Predictions of a model fitted to DFT (not simulated directly):

According to ML-r²SCAN, Ba2VO4Br (Pbcn) has a me* of 7.6 m0.

At the ML-r2SCAN, without spin-orbit coupling, over all directions level, ZnBe3Te4 (Pmn21) shows a me* of 0.45 m0.

According to ML-r²SCAN, Y4N2Se2O (Cccm) has a me* of 0.79 m0.

At the ML-r2SCAN+U level, SrCuCrF6 (P6/mmm) shows a me* of 4.1 m0.

At the ML-r²SCAN level, Ca5Re3O15Cl (P1) shows a me* of 10.2 m0.

At the ML-r2SCAN+rVV10 level, KTlB2Br8 (R-3) shows a me* of 1.53 m0.

According to ML-r2SCAN+U+rVV10, Tl2V3Br8 (C2/m) has a me* of 2.77 m0.

According to ML-r2SCAN+rVV10, ZnBe2Se3 (Pna21) has a me* of 0.42 m0.

At the ML-r2SCAN+rVV10 level, BaAuP (P213) shows a me* of 0.68 m0.

At the ML-r²SCAN level, Sr4PdTi3O12 (P4/m) shows a me* of 0.51 m0.

At the ML-r2SCAN+rVV10 level, KLaCd2Te4 (P-3m1) shows a me* of 0.37 m0.

At the ML-r2SCAN+U level, Zr2Mn4FeF19 (I-4) shows a me* of 38 m0.

According to ML-r²SCAN, Cs2Pb2MgO6 (C2/m) has a me* of 0.44 m0.

At the ML-r2SCAN+rVV10 level, KCaYCl6 (P-31c) shows a me* of 7.1 m0.

At the ML-r2SCAN+rVV10 level, Ba2Ca2HfAg2P2O4 (P1) shows a me* of 0.51 m0.

According to ML-r2SCAN+U, GdYMnNiO6 (P21/c) has a me* of 2.56 m0.